Surrogate-model predictions for materials that may not exist (not simulated directly).

At the ML-r2SCAN meta-GGA level, Y2NiSnSe6 (I-4) shows a hole mass of 1.39 m_e. According to ML-r2SCAN+rVV10, Rb2PbPaSe4 (P2/m) has a hole mass of 4.8 m_e. At the ML-r2SCAN+rVV10 level, LiIn8CuCl10 (P-3m1) shows a hole mass of 2.04 m_e. At the ML-r2SCAN+rVV10 level, tetragonal K2MgSiSe4 (I-42m) shows a hole mass of 1.34 m_e.